Estimates, from a fitted model

Columns: ML-estimated band-gap energy [electronvolts]; ML-estimated ε_∞; ML-estimated volume per atom [Å³/atom]
RbBaI3 (Cmcm) is 4.92 3.22 46.9
Na$_{2}$Se$_{4}$Zn$_{3}$ is 2.84 5.2 23.0
Ge0.56TePb0.44 is 0.47 19.9 30.4
S$_{3}$Te$_{2}$Tl$_{3}$V is 1.17 9.4 28.4
LaO$_{2}$SeTl is 1.92 6.5 20.8
LaSe$_{3}$Tl$_{3}$ is 1.27 9.7 30.0
NbRbS$_{7}$Se$_{2}$ is 1.78 5.6 25.4
Cs4SnBr6 is 3.64 3.00 42.2
Zn$_{0.92}$Cd$_{0.08}$O is 3.00 3.82 12.34
Y3MnGaS7 is 2.22 6.4 20.7
Cu0.9Mn0.1O is 1.51 7.5 10.63
Cd$_{0.1}$Ga$_{0.9}$Sb$_{0.8}$Te$_{0.2}$ is 0.84 13.5 28.9
Li$_{4}$In$_{0.73}$Hg$_{0.27}$Se$_{4}$HO$_{0.5}$ is 2.09 4.54 19.94
DyFe3(RhO3)4 is 1.22 8.0 10.48
O$_{7}$Pr$_{3}$Sn is 4.28 4.23 14.44
Sr$_{2}$Sb$_{2}$Se$_{0.04}$S$_{2.96}$O$_{2}$ is 2.24 6.9 22.8